formula & theory & remark & Φ$_{Bn}$ [eV] \\
\hline
cubic FeCo(110)/triclinic HfZrO$_{4}$(001) [baddeleyite (001)] Schottky contact & ML-r2SCAN+rVV10 with HSE06 band edges & this method failed a lab check & 1.5 \\